Calculated results with some random noise added

- diamond-cubic carbon (space group No. 227), indium–vacancy pair moving on the carbon sublattice, 1+ charge state: approximate HSE06 hybrid DFT (remark: At the highest saddle the closed shell isn't the lowest electronic state) migration barrier (in all three dimensions) 11.54 eV
- fcc nickel (space group No. 225), cobalt–vacancy pair moving on the nickel sublattice: approximate r2SCAN meta-GGA migration barrier (in all three dimensions) 1.11 eV
- wurtzite aluminium nitride (space group No. 186), germanium interstitial migration, neutral charge state: approximate HSE06 hybrid DFT migration barrier (within the (0 0 1) plane) 0.97 eV
- HfZrO4 (space group Pc), Sb migration by the interstitial mechanism, ordered ferroelectric, charge +5: approximate HSE06 hybrid DFT (remark: The r2SCAN search in the smaller supercell gave a path whose top lies 0.3 eV above this path's highest saddle in that same cell; In r2SCAN the search met a form with two or more host atoms on other elements' sites, 2.4 eV under the path's top) migration barrier (within the (0 1 0) plane) 2.54 eV